Machine-learning estimates, not calculations

1. Fm-3m ThN(100)/P42/mnm SnO2(100) junction: ML-predicted r²SCAN+rVV10 (remark: this method failed a lab check: work of separation) ideal work of separation 3.8 J m⁻²
2. P-3m1 Sc2C(0001)/C2/c Nb2O5(100) junction: ML-predicted r²SCAN+rVV10 (remark: this method failed a lab check: work of separation) ideal work of separation 4.82 J m⁻²
3. Pm-3m MgPd(100)/Pm-3m ScPt(110) junction: ML-predicted r²SCAN+rVV10 ideal work of separation 3.12 J m⁻²
4. Pm-3m TiIr3(100) on P63/mmc Mg(0001): ML-predicted r²SCAN+rVV10 ideal work of separation 3.76 J m⁻²
5. R-3m SrSn2As2(0001)/Cmc21 Ag5SbS4(110) junction: ML-predicted r²SCAN+rVV10 (remark: this method failed a lab check: work of separation) ideal work of separation 0.45 J m⁻²
6. Pm-3m YbPd(110)/P-3m1 HfTe2(0001) junction: ML-predicted r²SCAN+rVV10 ideal work of separation 1.39 J m⁻²
7. I4/mcm Pt3Ge(101)/Fm-3m NiSi2(111) junction: ML-predicted r²SCAN+rVV10 ideal work of separation 3.19 J m⁻²
8. P63/mmc Ti2GaC(10-10) on Pm-3m MgPd(110): ML-predicted r²SCAN+rVV10 ideal work of separation 2 J m⁻²
9. Cmcm NiB(010) on Fm-3m SrSe(100): ML-predicted r²SCAN+rVV10 (remark: this method failed a lab check: work of separation) ideal work of separation 0.81 J m⁻²
10. Fm-3m Ni(100)/Ibam V6Si5(010) junction: ML-predicted r²SCAN+rVV10 ideal work of separation 5.13 J m⁻²
11. P63/m Nb3Se4(10-10)/Fm-3m PbSe(110) junction: ML-predicted r²SCAN+rVV10 (remark: this method failed a lab check: work of separation) ideal work of separation 0.92 J m⁻²
12. Pa-3 PdSb2(100)/P4/nmm Ta2Se(001) junction: ML-predicted r²SCAN+rVV10 ideal work of separation 0.48 J m⁻²
13. Fm-3m ScAs(100)/P4/nmm Ta2Se(001) junction: ML-predicted r²SCAN+rVV10 ideal work of separation 0.44 J m⁻²
14. C2/m CuAl(001)/Pm-3m PaIr3(100) junction: ML-predicted r²SCAN+rVV10 ideal work of separation 5.6 J m⁻²
15. I4/mcm Hf2Si(001)/Im-3m W(100) junction: ML-predicted r²SCAN+rVV10 ideal work of separation 6.04 J m⁻²
16. Fm-3m Au(111)/Pnma Nb2C(100) junction: ML-predicted r²SCAN+rVV10 ideal work of separation 3.35 J m⁻²